Properties predicted by machine learning for materials that may not exist:

ML-r²SCAN+rVV10 gives HgCdO2(11-1) (C2/m) on LaLuO3(100) (Pnma), coincidence cell 3 an interfacial dipole of -0.03 eV.

ML-r²SCAN+rVV10 gives P3112 V6C5(0001) on P63/mmc MoSe2(0001) an interfacial dipole of 0.53 eV.

ML-r²SCAN+rVV10 gives WSi2(001) (I4/mmm) on BaZrO3(100) (Pm-3m) an interfacial dipole of 1.88 eV.

ML-r²SCAN+rVV10 predicts that Pna21 MgSiN2(100) on P63/mmc AgAlO2(10-10) has an interfacial dipole of 0.31 eV.

ML-r²SCAN+rVV10 predicts that C2/m Ni3Sn4(001) on Pn-3m SiC2N4(111) has an interfacial dipole of 0.00 eV.

ML-r²SCAN+rVV10 predicts that Ba3SiO5(112) (I4/mcm) on Zn2SnO4(001) (Imma) [spinel (100)] has an interfacial dipole of -2.45 eV.

ML-r²SCAN+rVV10 predicts that P63/mmc Zr(10-11) on R-3m Bi2Te2Se(0001) has an interfacial dipole of -0.69 eV.

ML-r²SCAN+rVV10 predicts that C2/m CuAl(11-2) on Pna21 LiB3O5(100), fit 2 has an interfacial dipole of 0.93 eV.